Estimated by a model fitted to DFT

## Im-3m V(111) on Cmcm CrB(010)
ML-r²SCAN+rVV10 results
work of separation (WoS): 5.59 J m-2